ML estimates (not simulated directly):

* hexagonal InY4N3 in P6_3/mmc: ML-DFT (r2SCAN) resistivity times mean free path 26.9 ×10⁻¹⁶ Ω m²
* cubic ScMgAu4 in F-43m: ML-DFT (r2SCAN) resistivity times mean free path 12.7 ×10⁻¹⁶ Ω m²
* orthorhombic Li4SbS2 in Cmcm: ML-r2SCAN+rVV10 resistivity times mean free path 52.0 ×10⁻¹⁶ Ω m²
* orthorhombic MgCo6AsP3 in Amm2: ML-DFT (r2SCAN) resistivity times mean free path 29.3 ×10⁻¹⁶ Ω m²